A fitted model's guesses for real and hypothetical materials (not calculations)

MgRb$_{6}$Se$_{4}$ (P6$_{3}$mc) / ML-r2SCAN+rVV10 / bulk modulus B 20 GPa
AlRh$_{2}$Ba$_{2}$ (Immm) / ML-r²SCAN / bulk modulus B 49 GPa
KNOF$_{2}$ (Pnma) / ML-r²SCAN / bulk modulus B 22 GPa
Ti5GeSi2 (I4/mcm) / ML-r²SCAN / bulk modulus B 143 GPa